Estimates, from a fitted model

Table. ML-estimated energy of formation [eV/atom].
PbSc₄ (#194) is -0.42
Rb3Tb2I9 is -1.66
Al₅Te₂ is -0.25
InKCl₄ is -1.67
OF is -0.08
Al₅AgTe₈ is -0.56
GaIr₂ is -0.25
BaC₁₀S₁₀N₂O₄ is -0.27
BrCs₃I₆Pd is -1.07
Al₁₂FeEr₄ is -0.43
MgSeO4 is -1.67
Mn₀.₈Y₀.₂Ni₁.₆₇ (#191) is -0.25
I4/mmm Ru8W is -0.03
LuHo₃Li₂NaBr₁₅ is -2.04
Ba2YNi3O7 is -2.30
CoGaO₃ is -1.77
SnTl₃Tm₃S₈ is -1.39
LiBrO₃ is -0.74
ZnS₀.₆O₀.₄ (#216) is -1.31
O₁₁Rb₂Ta₄ (#12) is -2.97
GaSc2F9 is -3.82
NaSN is -0.28
EuBr₃ is -2.03
EuNd2Se4 is -2.22